Estimates from a network trained on simulations for materials that may not exist (not simulated directly).

[an ML model of the study of adsorption in HSE06+D4 (starting from r2SCAN's structures)] TiHf6N8 in No. 225, (100) surface: HSE06-D4 Ead of Cl = -2.4 eV
[an ML model of the study of a defect (r2SCAN, against HSE06's band edges, with one trapped carrier's self-interaction removed)] TiGe2O6 in No. 58, Ce incorporated on the O sublattice (Ce_{O}) (remark: further charges may be stable): defect formation enthalpy at mid-gap EF under the growth conditions most favourable to the defect = 3.3 eV
[ML-r²SCAN] Cu2NiSnS4 in No. 99: E_f = -0.4 eV/atom
[an ML model of a dielectric-dependent hybrid + SOC] junction between SrZrO3 and LaAlxGa1−xO3 (x = 0.25) (substrate: LaSc0.25In0.75O3(001)) (remark: this method failed a lab check): valence band lineup (SrZrO3 measured from LaAl0.25Ga0.75O3) = -0.7 eV
[ML-r²SCAN] crystalline AlSi/ZrO2, with 7 interfacial O atoms per nm² (remark: a learned potential made the glass): unrelaxed interfacial separation energy per unit area = 3.4 J/m²
[ML-HSE06] Sr2SnSe4 in Pnma, (100) surface, from the bulk band edges: E_vac − E_VBM = 6.3 eV
[ML-r2SCAN with HSE06 band edges] AlN(10-10) contacted by Pd2Ga (remark: this method failed a lab check): n-SBH = 3.1 eV
[ML-RPBE] LiMoSbO6 in No. 33, (100) surface: RPBE-calculated adsorption energy E_ads for CO = -0.4 eV
[ML-r²SCAN] Na2IrF6 in No. 136: electron effective mass m* = 33 m0
[an ML model of a dielectric-dependent hybrid + SOC] junction between β-(AlxGa1−x)2O3 (x = 0.75) and β-Ga2O3 (substrate: β-AlGaO3(−201)) (remark: this method failed a lab check): valence band lineup (β-Al1.5Ga0.5O3 measured from β-Ga2O3) = -0.4 eV
[ML-r²SCAN] KGa5O2N4 in No. 65: predicted energy gap = 2.0 eV
[ML-r2SCAN+rVV10] 1L SnS on a TaSe2 electrode: unrelaxed separation energy per unit area = 0.4 J/m²
[ML-r2SCAN+rVV10] ordered HgAs1.5P0.5 in No. 7: predicted energy gap = 0.2 eV
[ML-r2SCAN+rVV10] Al5Ni5As2P3 in I4mm: shear modulus = 63 GPa
[ML-r2SCAN+rVV10] melt-quenched amorphous Mg35C35H30 (1.798 g/cc) (remark: a learned potential made the glass): per-atom formation energy = 0.0 eV/atom
[ML-r2SCAN+rVV10] 1L arsenene on a Tl(0001) electrode: unrelaxed separation energy per unit area = 0.5 J/m²
[ML-r2SCAN+U and HSE06] Cu3Ni7PbC2O15 in Cmc21: static relative permittivity = 12
[ML-r2SCAN+rVV10 with HSE06 band edges] ZrSnW2N6 in No. 15, native N interstitial (N_{i}) (remark: further charges may be stable): acceptor ionization energy (0/−1) = 1.0 eV
[ML-r²SCAN] Sm2Mg3SnHgMo6O20 in P-1: static relative permittivity = 21
[ML-r2SCAN on a learned potential's paths] Pb4HfTi3O12 in No. 107, O vacancy hopping, ion charge: -2, path: the easiest: activation energy for migration = 0.7 eV
[ML-r²SCAN] SrGe6AsRh7 in No. 194: plasma frequency = 3.7 eV
[ML-r2SCAN with HSE06's shift] melt-quenched amorphous Al0.95B0.05O0.673N0.551 (remark: a learned potential made the glass; this method failed a lab check): predicted E_Tauc = 4.3 eV
[ML-r2SCAN+rVV10 with HSE06 band edges] C2/m CuAl(001) on I-42d CuGaSe2(110) (remark: this method failed a lab check): n-SBH = 0.5 eV
[ML-r2SCAN+rVV10] K2PtSeS in Imm2: electron effective mass m* = 0.7 m0